Estimated by a model fitted to DFT

estimated r²SCAN+rVV10 run on red lead (100)/lanthanum oxyselenide (0001) finished: ideal work of separation (W_sep) = 0.91 J/m²
estimated r²SCAN+rVV10 run on erbium(10-10)/niobium arsenide (001) finished: ideal work of separation (W_sep) = 3.49 J/m²
estimated r²SCAN+rVV10 run on hexagonal niobium nitride (10-10)/VRh3(111) finished: ideal work of separation (W_sep) = 2.86 J/m²
estimated r²SCAN+rVV10 run on V3B4(001)/magnesium cyanamide (11-20) (remark: this method failed a lab check: work of separation) finished: ideal work of separation (W_sep) = 1.92 J/m²
estimated r²SCAN+rVV10 run on P6/mmm YSi2(10-10) on Pm-3m HfRu(100) finished: ideal work of separation (W_sep) = 4.41 J/m²
estimated r²SCAN+rVV10 run on P63/mmc Ru(10-10) on I4/mmm TiH2(101) finished: ideal work of separation (W_sep) = 4.13 J/m²
estimated r²SCAN+rVV10 run on P63/mmc PdTe(0001) on Fd-3m Si(111) (remark: this method failed a lab check: work of separation) finished: ideal work of separation (W_sep) = 2.37 J/m²
estimated r²SCAN+rVV10 run on Pm-3m ThTe(110) on P213 ZrOS(110) (remark: this method failed a lab check: work of separation) finished: ideal work of separation (W_sep) = 1.77 J/m²
estimated r²SCAN+rVV10 run on YPd3(100)/TaNi3(001) finished: ideal work of separation (W_sep) = 3.49 J/m²
estimated r²SCAN+rVV10 run on Zr5Ge3(10-10)/aluminum(100) finished: ideal work of separation (W_sep) = 3.35 J/m²
estimated r²SCAN+rVV10 run on Pm-3m Sr3SnO(100) on P-3m1 Ag2F(10-10) finished: ideal work of separation (W_sep) = 2.75 J/m²
estimated r²SCAN+rVV10 run on TaNi3(010)/zirconium monotelluride (10-10) finished: ideal work of separation (W_sep) = 2.16 J/m²
estimated r²SCAN+rVV10 run on ruthenium aluminide (110) in contact with Ti-terminated Mn5Si3-type pentatitanium trisilicide (0001) (remark: this method has passed no lab check, and failed one on pairs that react) finished: separation work = 3.68 J/m²
estimated r²SCAN+rVV10 run on R-3m RbLuS2(10-14) on Pm-3m SrZrO3(110) finished: ideal work of separation (W_sep) = 0.83 J/m²
estimated r²SCAN+rVV10 run on strontium(001) in contact with rock salt-type vanadium nitride (001) (remark: this method has passed no lab check, and failed one on pairs that react) finished: separation work = 1.22 J/m²
estimated r²SCAN+rVV10 run on Sr3Ti2O7(001)/lithium iodide (100) finished: ideal work of separation (W_sep) = 0.39 J/m²